Crystal, Symmetry, Theory, Remark, Highest-frequency Γ mode without LO–TO splitting [cm^-1]
ordered ZnSnSb0.5P1.5, "Amm2, No. 38", ML-r2SCAN+rVV10, without LO-TO splitting, 345